In place of calculations or measurements, all entries below give a machine-learned model's estimate of what the named method would yield. Some random noise has been added.

The ML-r2SCAN result for the interfacial work of separation (both surfaces relaxed, impurity retained by the one that binds it more strongly) of a film of Be(0001) on MoB2(10-14) (rhombohedral MoB2 structure) with 12.8 atoms of S per square nanometre at the interface (remark: not checked against measurements) is 1.6 J/m2.
The short answer is that the ML-r2SCAN relaxed work of separation (impurity left on the energetically preferred surface) for the Pd(111)/HfO2(111) (baddeleyite structure) interface after the addition of Mg at 1/4 monolayer coverage (remark: not checked against measurements) is 0.9 J/m2.
With exchange and correlation described by ML-r2SCAN+rVV10, the relaxed work of separation (impurity left on the energetically preferred surface) for the Cu3Au(111)/tetragonal zirconia-type ZrO2(101) junction incorporating O at a dose of 4.4e14 cm^-2 (remark: this method failed a lab check: a work of adhesion's change between two substrates) is 1.28 J/m2.
Turning to a film of In(101) on baddeleyite-type HfO2(-111) with S impurities at 4.6e14 cm⁻² at the interface (remark: not checked against measurements), the ML-r2SCAN relaxed separation work (lower of the values for leaving the impurity on the film or on the substrate) amounts to 0.7 J/m2.
Going by ML-r2SCAN+rVV10, the relaxed separation energy per unit area for rock salt-type TiN(110) coated with Ag(001), with 4.0 O atoms per square nanometre at the boundary (remark: this method has passed no lab check, and failed one on pairs that react) should be 1.0 J/m2.
As for the Bi(0001)-on-HfO2(110) (polar orthorhombic hafnia structure) interface carrying 13.7 atoms of Mn per square nanometre (remark: this method failed a lab check: a work of adhesion's change between two substrates), the work of adhesion (energy per area to part the interface into relaxed surfaces, leaving the impurity where the energy is lower) with ML-r2SCAN+rVV10 comes out at 1.4 J/m2.
Within ML-r2SCAN+rVV10, the relaxed separation work for the RuAl(110)/rhombohedral perovskite-type LaAlO3(10-14) interface with P at 0.83 monolayer coverage (remark: this method failed a lab check: a work of adhesion's change between two substrates) comes to 1.1 J/m².
For a system consisting of a film of Mg(0001) on CrB-type YSi(010) with O impurities at 6.1e14 cm⁻² at the interface (remark: not checked against measurements), the ML-r2SCAN relaxed work of separation (cost per unit area of detaching the film, with the impurity on the more favourable face) is about 1.5 J/m².
In ML-r2SCAN, the interfacial work of separation (both surfaces relaxed, impurity retained by the one that binds it more strongly) associated with rutile-type TiO2(100) covered first with 5.9 B atoms per square nanometre and then with Os(0001) (remark: not checked against measurements) is 1.5 J/m².
The entry for the Mo(110)/Sr-ended SrHfO3(010) (orthorhombic perovskite structure) junction incorporating 6.0 atoms of S per square nanometre (remark: not checked against measurements) records the ML-r2SCAN relaxed adhesion energy (work per area to split the interface, minimized over which surface keeps the impurity) as 0.24 J/m².
Q: What is the ML-r2SCAN+rVV10 work of separation (relaxed, with the impurity staying on whichever surface gives the lower energy) for a film of Cu(001) on Al-ended V2AlC(0001) (211 MAX structure) with 5.0 atoms/nm² of P at the interface (remark: this method has passed no lab check, and failed one on pairs that react)? A: about 1.98 J/m².
Question: For Pd(001) deposited over an amount of O equivalent to 1/3 ML on MoO2(-101) (tugarinovite structure) (remark: not checked against measurements), what is the separation energy per unit area (after relaxation, impurity kept on the side that minimizes the energy) in ML-r2SCAN? Answer: 0.92 J/m2.
